Surrogate-model predictions

## TbHg(100) [Pm3̄m] deposited on NbN(101̄1) [P6̄m2]
ML-estimated r2SCAN+rVV10 results
work of interfacial separation: 3.39 J/m2

## RbSmS₂(112̄0) [R3̄m] deposited on CdBr₂(0001) [P6₃mc] [4H polytype]
ML-estimated r2SCAN+rVV10 results
work of interfacial separation: 0.26 J/m2

## Ti(101̄1) [P6₃/mmc] deposited on YSi₂(101̄1) [P6/mmm]
ML-estimated r2SCAN+rVV10 results
work of interfacial separation: 3.38 J/m2

## ScPt₃(100) [Pm3̄m] deposited on Co₂MnGe(111) [Fm3̄m]
ML-estimated r2SCAN+rVV10 results
work of interfacial separation: 4.37 J/m2

## KAuO₂(010) [Pmmm] deposited on MgH₂(100) [P4₂/mnm]
ML-estimated r2SCAN+rVV10 results
work of interfacial separation: 0.11 J/m2

## Fm-3m Pd(100) on I-42d SiO2(110)
ML-estimated r2SCAN+rVV10 results
remark: this method failed a lab check: work of separation
work of interfacial separation: 1.6 J/m2

## MnPt(110) [P4/mmm] deposited on RbCaF₃(110) [Pm3̄m]
ML-estimated r2SCAN+rVV10 results
remark: this method failed a lab check: work of separation
work of interfacial separation: 0.85 J/m2

## Ni₂In₃(101̄0) [P3̄m1] deposited on Ca₂AsI(0001) [R3̄m]
ML-estimated r2SCAN+rVV10 results
remark: this method failed a lab check: work of separation
work of interfacial separation: 0.34 J/m2

## TlSbTe₂(0001) [R3̄m] deposited on YCuS₂(001) [Pnma]
ML-estimated r2SCAN+rVV10 results
work of interfacial separation: 0.35 J/m2

## corundum-type In₂O₃(011̄2)–Mg(0001) interface
ML-estimated r2SCAN+rVV10 results
remark: this method failed a lab check: a work of adhesion's change between two substrates
work of separation (WoS): 2.47 J/m2

## Sm(0001) [P6₃/mmc] deposited on CuAl₂(211) [I4/mcm]
ML-estimated r2SCAN+rVV10 results
work of interfacial separation: 2.63 J/m2

## Tc(0001) [P6₃/mmc] deposited on GaF₃(011̄2) [R3̄c]
ML-estimated r2SCAN+rVV10 results
remark: this method failed a lab check: work of separation
work of interfacial separation: 0.79 J/m2